Estimates, from a fitted model

Columns: ML-estimated energy gap [electron volts]; ML-estimated polycrystalline bulk modulus [GPa]; ML-estimated formation enthalpy [eV/atom]; ML-estimated melting temperature [K]; ML-estimated thermal conductivity k [W m⁻¹ K⁻¹]
BiFe$_{0.9}$Cr$_{0.1}$VO$_{5}$ 1.7 71 -1.90 1343 1.86
AlCl₆KPd 2.2 15.1 -1.56 608 1.39
CaGeO$_{7}$Si$_{2}$ 6.6 143 -2.93 1681 3.65
strontium aluminum sulfide (Sr$_{2}$Al$_{2}$S$_{5}$) 4.1 49.4 -1.90 1434 1.34
Sn$_{0.7}$Ge$_{0.3}$Se 0.9 35.7 -0.42 905 0.88
CuPt$_{0.1}$Ge$_{0.9}$O$_{3}$ 3.1 54 -1.39 1430 6.5
CsCu$_{2}$TeSe$_{6}$ 1.3 24.1 -0.34 776 0.55
CdMo$_{2}$H$_{2}$O$_{8}$ 3.7 43.0 -1.70 889 1.50
chromium dinitride (CrN$_{2}$) 1.0 332 -0.38 1895 56
SiPdS 1.0 124 -0.61 1317 8.1
P$_{6}$Te$_{10}$Mg 0.9 32.0 -0.09 704 1.15
CsZnBr$_{0.6}$Cl$_{2.4}$ 6.0 12.8 -1.82 620 0.53
Nd$_{1.9}$La$_{0.1}$NCl$_{3}$ 3.6 54 -2.42 1338 1.28
Cs6SeI4 3.9 12.3 -1.65 905 0.55
Na$_{8}$Te$_{3}$As$_{2}$Se$_{4}$ 1.7 20.1 -0.87 842 0.74
RbB$_{3}$P$_{2}$S$_{10}$ 3.5 16.9 -0.60 761 1.80